Estimates, from a fitted model

# ML-estimated Debye temperature [K]; ML-estimated formation enthalpy [eV/atom]; ML-estimated volume modulus [GPa]
P63/mmc CeZn3Sb3: 230 -0.47 54
NbMo₂: 370 -0.04 248
Sc6RhHo2: 240 -0.32 58
cubic Ir₀.₅Pd₃.₅ (No. 225): 280 0.04 206
triclinic CoAs₈Pd₇ (No. 2): 260 -0.39 130
Li₃Zn₂TaO₆: 470 -2.41 119
Y5Ir4: 210 -0.73 113
hexagonal Mo₂GeC (No. 194): 420 -0.16 235
Nb₃Sb₀.₄I₀.₆: 310 -0.25 154
ScGd₂Ni₉: 350 -0.38 136
Ni0.83Cr0.17: 470 0.00 197
Nb₀.₆₄Mn₂.₃₆: 420 -0.12 148
Y₂CaSi₂: 390 -0.77 68
cubic LuHgPd₄ (No. 216): 230 -0.64 146
LaNiGe₂: 350 -0.78 99
Ba₆MgP₄: 200 -1.08 36.0
SrCrCoO₄: 400 -2.30 97
tetragonal Ca₂CuWO₆ (No. 87): 410 -2.53 141
Li₂SiRh: 410 -0.58 92
Nb₁.₅₇Mn₁.₄₃: 430 -0.15 168
MgPPd: 290 -0.72 108
KEuZrS₄: 230 -1.90 41.3
TaTe₀.₄₁Se₁.₅₉: 180 -0.81 48.4
Mg₃.₄₉Y₀.₀₁Sb₁.₉₂As₀.₀₈: 240 -0.48 39.9
Y₃Co₄Sn₁₃: 280 -0.38 88
MnLa₂: 150 -0.03 30.9
Pm-3m Al0.5Co1.5: 420 -0.25 169
Ag₂EuI₄: 100 -1.01 17.2
NaBi₂: 120 -0.24 32.7
Pa-3 NiB2: 730 -0.14 248
BiOI₀.₉₂Cl₀.₀₈: 150 -1.00 37.1
Ni0.51Fe0.49: 430 -0.06 175